Estimates, from a fitted model

# ML-estimated melting point [kelvins]
O3N 225
PtF2 (platinum difluoride) 1049
Y4P3 2263
MnTl2O4 1211
OCoNb 1853
SF2O 164
Li8TiO6 1392
BePt2 [I4122] 1738